Machine-learning estimates, not calculations

ML-predicted hybrid DFT (HSE06) predicts that lithium in an interstitial position adjacent to lithium in an interstitial position ($\mathrm{Li_{i}}$–$\mathrm{Li_{i}}$) in ferroelectric orthorhombic HfO$_2$ has a binding energy (positive if they attract) (Fermi level at mid-gap) of -0.03 eV.

estimated hybrid DFT (HSE06) predicts that gallium replacing nitrogen adjacent to a nitrogen interstitial ($\mathrm{Ga_{N}}$–$\mathrm{N_{i}}$) in AlN (aluminum nitride) (remark: shallow levels aren't counted) has a transition level below conduction band (+4/+3) of 5.52 eV.

estimated hybrid DFT (HSE06) gives boron replacing gallium adjacent to boron replacing gallium (BGa–BGa) in GaN (gallium nitride) (remark: shallow levels aren't counted) a transition level below conduction band (+1/0) of 2.6 eV.

ML-estimated hybrid DFT (HSE06) predicts that tellurium replacing oxygen adjacent to titanium replacing zirconium (TeO–TiZr) in m-ZrO$_2$ has a binding energy (positive if they attract) (Te_O(0) + Ti_Zr(0) → Te_O–Ti_Zr(0)) of 0.98 eV.

estimated hybrid DFT (HSE06) predicts that cadmium replacing hafnium adjacent to beryllium in an interstitial position ($\mathrm{Cd_{Hf}}$–$\mathrm{Be_{i}}$) in monoclinic HfZrO$_4$ (hafnium zirconium oxide) in No. 7 (ordered mixed crystal) (remark: shallow levels aren't counted) has a transition level above valence band (+1/0) of 0.65 eV.

surrogate hybrid DFT (HSE06) predicts that tungsten replacing indium adjacent to tungsten replacing indium (WIn–WIn) in monoclinic InGaZnO$_4$ (indium gallium zinc oxide) in No. 10 (ordered mixed crystal) (remark: shallow levels aren't counted) has a transition level above valence band (+6/+4) of 1.48 eV.

ML-estimated hybrid DFT (HSE06) predicts that Na on Si's site next to a vacancy of Si in 4H-SiC in P63mc (remark: shallow levels aren't counted) has a transition level above valence band (-1/-2) of 2.03 eV.

ML-estimated hybrid DFT (HSE06) gives carbon replacing oxygen adjacent to scandium replacing aluminum (CO–ScAl) in α-Al$_2$O$_3$ (remark: shallow levels aren't counted) a transition level below conduction band (+1/0) of 5.1 eV.